a-ZrO₂-TeO₂-Nb₂O₅-SiO₂ (38 mol% TeO₂, 8.7 mol% Nb₂O₅ and 8.7 mol% SiO₂, balance ZrO₂) was studied in ML-r2SCAN+rVV10 (remark: a learned potential made the glass), where its density (d) equals 4.98 g/cm^3. Within ML-r2SCAN+rVV10, amorphous In11Se64S25 (remark: a learned potential made the glass) is found to have a density (d) of 4.05 g/cm^3.